BaSe<sub>3</sub>(100) on HfN(100); ML-r2SCAN+rVV10 (remark: this method failed a lab check); W<sub>sep</sub> 1.9 J/m2
Ir alloyed with Tl (T = 400 K); ML-r2SCAN; grain boundary segregation free energy -1.2 eV
CsRbInSb2 in Pnma, temperature: 300; ML-r2SCAN+rVV10; isotope-pure κ<sub>ph</sub> at T = 300 K, averaged over directions (BTE, r2SCAN) 0.28 W/m-K
GaNb<sub>2</sub>C in P6<sub>3</sub>/mmc, (10-10) facet; ML-r2SCAN; specific surface energy 2.1 J/m2
tetragonal BaTiO<sub>3</sub>(100) on RbErS<sub>2</sub>(10-14); ML-r2SCAN+rVV10 (remark: this method failed a lab check); W<sub>sep</sub> 1.4 J/m2
Al<sub>0.9375</sub>Ga<sub>0.0625</sub>As<sub>0.625</sub>P<sub>0.375</sub>–In<sub>x</sub>Ga<sub>1−x</sub>P (x = 0.25) heterointerface, coherently strained to (110)-oriented GaAs; ML-HSE06+SOC (remark: this method failed a lab check); ΔE<sub>c</sub> (In<sub>0.25</sub>Ga<sub>0.75</sub>P relative to Al<sub>0.9375</sub>Ga<sub>0.0625</sub>As<sub>0.625</sub>P<sub>0.375</sub>) 0.2 eV
Y2W3O12 in Pba2, Nb on W's site; ML-HSE06 (remark: further charges may be stable); acceptor ionization energy (0/-) 1.5 eV
Fm-3m NaF(100) on P-62m SrAs(10-10); ML-r2SCAN+rVV10 with HSE06 band edges; ΔE<sub>v</sub> (NaF relative to SrAs) -6.5 eV
CuS<sub>2</sub>(110) on cubic ZnS(110); ML-r2SCAN+rVV10 with HSE06 band edges (remark: this method failed a lab check); electron Schottky barrier 2.1 eV
amorphous Hf<sub>0.6</sub>Zr<sub>0.25</sub>Lu<sub>0.09</sub>Si<sub>0.06</sub>O<sub>0.64</sub>N<sub>0.88</sub>; ML-r2SCAN with HSE06's shift (remark: a learned potential made the glass; this method failed a lab check); estimated band gap energy by the Tauc method 3.1 eV
Al<sub>3</sub>Pt<sub>6</sub>Rb in P2<sub>1</sub>/m, (3 1 -1) facet; ML-r2SCAN; specific surface energy 1.0 J/m2
Hf<sub>x</sub>Ge<sub>1−x</sub>O<sub>2</sub> (x = 0.7)/GaN stack; ML-r2SCAN with hybrid band edges (remark: a learned potential made the glass; this method failed a lab check); electron injection barrier 1.8 eV